Machine-learning estimates for materials that may not exist (not first-principles results)

crystal; symmetry; case; method; remark; result
non-crystalline SiC1.174 (ρ = 2.253 g/cm³); -; -; ML-r²SCAN+rVV10; a learned potential made the glass; E_form 0.39 eV per atom
MgZn3S4; P-43m; -; ML-HSE06 hybrid DFT; -; optical permittivity ε_opt 4.79
TaPtGa; F-43m; neutral Pt vacancy, Pt-rich; ML-r2SCAN meta-GGA; -; E_form 5.14 eV
hexagonal MoIrO5; P-6m2; (11-20) surface plane; ML-r2SCAN meta-GGA; -; surface energy γ 0.86 J/m²